These calculated values have been blurred a little, so none is exact

compound & space group & system & method & remark & result \\
\hline
wurtzite GaN & - & Fe at a Ga site paired with Zn in place of one Ga atom & approximate HSE06 & - & complex binding energy with E_F at the valence band's top 0.47 eV \\
bulk 2H-WS2 & - & nearest-neighbor pair of a vacancy on the tungsten site and nitrogen substituting for sulfur & approximate HSE06 & - & binding energy for N_S(-1) + v_W(-1) → N_S–v_W(-2) -0.75 eV \\
diamond (C) & - & substitutional Si on the C site and one Mg atom in place of a host C atom side by side & approximate HSE06 & - & energy released by the reaction Mg_C(-1) + Si_C(0) → Mg_C–Si_C(-1) 0.29 eV \\
zinc-blende SiGe & F-43m & P in place of one Si atom next to the Si vacancy, an ordered alloy & approximate HSE06 & P_Si–v_Si(-2) can rearrange into a lower defect; P_Si–v_Si can rearrange into a lower defect; P_Si(+1) can rearrange into a lower defect & pair binding energy (P_Si(+1) + v_Si(-3) → P_Si–v_Si(-2)) 1.17 eV \\
rock-salt MgO & - & complex of a gallium atom occupying a magnesium site and a scandium atom occupying a magnesium site & approximate HSE06 & - & charge-conserving binding energy for Ga_Mg(+1) + Sc_Mg(+1) → Ga_Mg–Sc_Mg(+2) -0.64 eV \\
cubic BN & - & O at a site normally held by N and O occupying one N site side by side & approximate HSE06 & - & pair binding energy at total charge 0 2.28 eV \\
θ-Al2O3 & - & Si_Al substitution beside substitutional N on the O sublattice & approximate HSE06 & - & binding energy of the pair in charge state 0 1.48 eV \\
baddeleyite-type HfO2 & - & complex of Mg at a Hf site and N replacing an O atom & approximate HSE06 & the host may rearrange around Mg_Hf–N_O(+5); Mg_Hf–N_O(+5) may not be converged; the host may rearrange around Mg_Hf(+1) & binding energy (positive if they attract) (Mg_Hf(+1) + N_O(+4) → Mg_Hf–N_O(+5)) 2.01 eV \\
α-CaF2 & - & single Na atom replacing Ca next to one Y atom in place of a host Ca atom & approximate HSE06 & - & binding energy (positive if they attract) (between neutral defects) 8.35 eV \\
monoclinic ZrO2 & - & Al_Zr-Si_Zr pair & approximate HSE06 & - & binding energy (positive if they attract) (Al_Zr(-1) + Si_Zr(0) → Al_Zr–Si_Zr(-1)) 0.87 eV \\
wurtzite ZnO & - & first-neighbour pair formed by In on the Zn sublattice and Cu on the Zn sublattice & approximate HSE06 & - & neutral complex dissociation energy 0.72 eV \\
tetragonal SrTiO3 & - & Na on Sr's site next to interstitial H & approximate HSE06 & sensitive to the host's soft mode; the perfect host can distort, which the reference lacks & neutral binding energy 3.14 eV \\
α-quartz SiO2 & - & complex of Mg occupying one Si site and substitutional Al on the Si site at nearest-neighbour separation & approximate HSE06 & the host may rearrange around Al_Si–Mg_Si(+2); the host may rearrange around Mg_Si(+1); a lower state of Mg_Si(+1) may be missing & fixed-charge binding energy for Al_Si(+1) + Mg_Si(+1) → Al_Si–Mg_Si(+2) 2.25 eV \\
4H-SiC & - & silicon vacancy beside fluorine in place of one carbon atom & approximate HSE06 & v_Si can rearrange into a lower defect & defect-pair binding energy for F_C(+1) + v_Si(-2) → F_C–v_Si(-1) 4.72 eV \\
zinc-blende GaAs & F-43m & Si on As's site next to Si on As's site & approximate HSE06 & - & complex binding energy for total charge 0 -0.2 eV \\
InGaZnO4 & P2/m & Sn_Ga-V_O complex, an ordered alloy & approximate HSE06 & - & binding energy (positive if they attract) (between neutral defects) 1.64 eV \\
HfZrO4 & Pc & Y_Hf-V_O pair, an ordered alloy & approximate HSE06 & - & neutral-state association energy 3.82 eV \\
wurtzite AlN & - & complex of Ca substituting for Al and Li replacing an Al atom & approximate HSE06 & - & binding energy of the neutral pair 0.86 eV \\
Si-I & - & complex of an As_Si substitution and a vacant Si site & approximate HSE06 & - & binding energy (positive if they attract) (Fermi level at the valence band's top) 0.26 eV \\
CuAu-type InGaAs2 & - & nearest-neighbour configuration of Te occupying one As site and the S-on-As substitution, an ordered alloy & approximate HSE06 & - & binding energy of the complex formed via S_As(+1) + Te_As(+1) → S_As–Te_As(+2) -0.2 eV \\
beta-Ga2O3 & C2/m & nearest-neighbor pair of a Zn atom occupying a Ga site and Zn at a Ga site & approximate HSE06 & - & energy lowering upon pairing, Zn_Ga(-1) + Zn_Ga(-1) → Zn_Ga–Zn_Ga(-2) -0.28 eV \\
hafnon (HfSiO4) & - & O monovacancy and P substituting for Si on neighbouring sites & approximate HSE06 & - & Fermi-level-dependent binding energy at mid-gap 1.04 eV \\